Estimated by a model fitted to DFT

Crystal	Space group	System	Theory	Remark	Result
cubic Y2O3	Ia-3	Sb on Y's site next to Sn on Y's site	ML-HSE06	shallow levels aren't counted	(+3/+1) thermodynamic transition level above the valence band edge 2.93 eV
CdTe	-	interstitial platinum diffusion, q=0	ML-predicted HSE06	-	migration barrier 0.67 eV
InGaZnO4	P2/m	selenium incorporated on the oxygen sublattice paired with titanium incorporated on the zinc sublattice, chemically ordered alloy	ML-estimated HSE06	shallow levels aren't counted	(+4/+2) thermodynamic transition level above the valence band edge 0.33 eV
bixbyite Sc2O3	-	scandium vacancy paired with a sodium interstitial defect	ML-estimated HSE06	-	pairing energy (V(Sc)⁺¹ + Na(i)⁺¹ → (V(Sc)–Na(i))⁺², isolated defects minus complex) 1.06 eV
rutile SnO2	-	tellurium incorporated on the oxygen sublattice paired with zinc incorporated on the tin sublattice	estimated HSE06	-	pairing energy (Te(O)⁰ + Zn(Sn)⁻¹ → (Te(O)–Zn(Sn))⁻¹, isolated defects minus complex) 1.97 eV
monoclinic ZrO2	-	tin incorporated on the zirconium sublattice paired with an iron interstitial defect	ML-predicted HSE06	-	pairing energy (neutral pair from neutral constituents, isolated defects minus complex) 0.28 eV
tetragonal SrTiO3	I4/mcm	gallium incorporated on the titanium sublattice paired with niobium incorporated on the titanium sublattice	estimated HSE06	-	pairing energy (Ga(Ti)⁺¹ + Nb(Ti)⁺¹ → (Ga(Ti)–Nb(Ti))⁺², isolated defects minus complex) -0.02 eV
Al2O3	R-3c	Co migration by the interstitial mechanism, corundum, charge 0	ML-r²SCAN	-	migration barrier 1.82 eV
Si2N2O	Cmc2_1	fluorine incorporated on the oxygen sublattice paired with a vanadium interstitial defect	estimated HSE06	-	pairing energy (F(O)⁻¹ + vanadium(i)⁻¹ → (F(O)–vanadium(i))⁻², isolated defects minus complex) 0.17 eV
α-quartz SiO2	P3_221	potassium interstitial defect paired with a native oxygen interstitial	ML-HSE06	-	pairing energy (E_F at midgap, isolated defects minus complex) 2.1 eV
CaF2	Fm-3m	lutetium incorporated on the calcium sublattice paired with a native calcium interstitial	surrogate HSE06	shallow levels aren't counted	(+3/+2) thermodynamic transition level above the valence band edge 7.45 eV
bixbyite In2O3	Ia-3	gallium incorporated on the indium sublattice paired with an indium vacancy	ML-estimated HSE06	-	pairing energy (neutral pair from neutral constituents, isolated defects minus complex) 0.35 eV
ZnTe	-	interstitial arsenic diffusion, q=+1	ML-predicted HSE06	-	migration barrier 0.51 eV
zircon (ZrSiO4)	-	niobium incorporated on the silicon sublattice paired with strontium incorporated on the zirconium sublattice	surrogate HSE06	-	pairing energy (E_F at midgap, isolated defects minus complex) 0.81 eV
CuAu-I ordered In0.5Ga0.5As	P-4m2	aluminum incorporated on the indium sublattice paired with a gallium vacancy, chemically ordered alloy	ML-predicted HSE06	shallow levels aren't counted	(-1/-2) thermodynamic transition level above the valence band edge 0.31 eV
GaN	-	silver incorporated on the gallium sublattice paired with a nitrogen vacancy	ML-predicted HSE06	-	pairing energy (Ag(Ga)⁻² + V(N)⁺¹ → (Ag(Ga)–V(N))⁻¹, isolated defects minus complex) 2.43 eV
diamond-cubic Ge	Fd-3m	O on Ge's site next to interstitial O	surrogate HSE06	-	pairing energy (O(Ge)⁰ + O(i)⁰ → (O(Ge)–O(i))⁰, isolated defects minus complex) 1.2 eV
diamond cubic Si	Fd-3m	Ag on Si's site next to Sb on Si's site	ML-predicted HSE06	-	pairing energy (Ag(Si)⁻¹ + Sb(Si)⁺¹ → (Ag(Si)–Sb(Si))⁰, isolated defects minus complex) 0.76 eV
ZnSe	-	diffusion of zinc-site iron via zinc vacancies, q=-2	ML-r²SCAN	-	migration barrier 1.42 eV
beta-Si3N4	-	boron incorporated on the silicon sublattice paired with sulfur incorporated on the nitrogen sublattice	estimated HSE06	-	pairing energy (B(Si)⁻¹ + S(N)⁺¹ → (B(Si)–S(N))⁰, isolated defects minus complex) 1.85 eV
rutile GeO2	P4_2/mnm	interstitial yttrium diffusion, q=+3	ML-HSE06	-	migration barrier 1.27 eV
4H-SiC	-	fluorine incorporated on the carbon sublattice paired with a beryllium interstitial defect	ML-HSE06	shallow levels aren't counted	(0/-1) thermodynamic transition level below the conduction band edge 0.31 eV
rhombohedral LaAlO3	R-3c	Sn on Al's site next to interstitial H	ML-predicted HSE06	-	pairing energy (Sn(Al)⁺¹ + H(i)⁻¹ → (Sn(Al)–H(i))⁰, isolated defects minus complex) 0.59 eV
β-Ga2O3	C2/m	Hf on Ga's site next to interstitial Mn	surrogate HSE06	-	pairing energy (neutral pair from neutral constituents, isolated defects minus complex) 0.02 eV